Surrogate-model predictions

2H-aluminum nitride, aluminum-site scandium next to nitrogen-site chlorine by ML-HSE06 (remark: shallow levels aren't counted) → transition level above valence band (+1/0) 4.78 eV